Estimates, from a fitted model

Columns: ML-estimated volume per atom [Å³ per atom]; ML-estimated Debye temperature [K]; ML-estimated Young's modulus [gigapascals]; ML-estimated incompressibility [gigapascals]
Cs$_{0.6}$Rb$_{1.4}$Mg$_3$Se$_4$ is 29.6 201 33 25.5
Ag$_4$NiSi$_2$S$_7$ (C2) is 19.81 232 52 57
Rb$_3$In$_4$Ag$_3$Te$_9$ is 34.7 136 26 18.7
SrNdF$_6$ is 13.87 315 79 71
SrGa$_2$O$_3$Se is 17.30 339 90 73
RbRe6Se8I3 is 27.5 132 28 19.8
La$_{0.88}$Pb$_{0.1}$Fe$_{0.9}$Ti$_{0.12}$O$_3$ is 12.40 442 180 163
Ag2PdP2 (Cmcm) is 16.79 223 77 92